Estimates, from a fitted model

For each compound: ML-estimated Debye temperature θ_D [K]; ML-estimated thermal conductivity [W/(m K)]; ML-estimated modulus of compression [GPa]
Ba2RhO4 349 2.7 120
GaPdSe 233 8 78
WI6 104 0.9 12
Mo5P1.46B1.54 475 21 280
LaAl13 439 44 77
Fe2Zr2O7 562 5.6 190
IrSc2 236 12 110
LaZr12Os4 252 4.8 120
TiZr2Mo 217 15 110
SrV2As2 (I4/mmm) 282 3.8 70
LaFeAsO0.99F0.01 318 3.6 90
SiN (Fm-3m) 834 74 200
Cu2F3 311 2.7 66
In2Hf2O7 461 2.1 200
NiMn2Sb2 273 10 71
TbFe6Si6 606 5.3 180
Pr11Ni4Sn9 237 2.2 65
Mn3Si2S6 287 2.9 43
Nb4SiPd 380 13 210
Al9Ge2La2Pt 368 20 90
YGa2Fe10 392 11 130
Ir(SO4)2 312 5.1 35
Zr1.74Nb0.26AlC 517 22 140
CrGe2 467 3.9 120